| crystal | method | remark | work of separation (WoS) [J/m2] |
|---|---|---|---|
| F-43m ZnSe(100) on Cmce BaSiN2(010) | ML-r²SCAN+rVV10 | this method failed a lab check | 0.8 |
| Co2MnGa(111) grown on Na2O(111) | ML-r²SCAN+rVV10 | this method failed a lab check | 1.2 |